These calculated values have been blurred a little, so none is exact

When a niobium atom occupying a hafnium site paired with strontium on the hafnium site in monoclinic HfO2 (space group P21/c) is calculated with approximate HSE06 (remark: the host may rearrange around Nb_Hf–Sr_Hf(+1)), the +1/-1 level, VBM-referenced is 0.59 eV.
When a complex of Ca substituting for Ga and Li at a Ga site in wurtzite GaN is calculated with approximate HSE06 (remark: the host may rearrange around Ca_Ga–Li_Ga(0)), the 0/-2 ionization level above the VBM is 1.83 eV.
When selenium substituting for silicon next to an extra, interstitial oxygen atom in diamond cubic Si (space group Fd-3m) is calculated with approximate HSE06, the +1/0 level, VBM-referenced is 0.69 eV.
We ran approximate HSE06 on a phosphorus atom occupying a silicon site beside arsenic in place of one silicon atom in 4H-SiC (space group P63mc) and found that its transition level above valence band (+2/0) is 2.78 eV.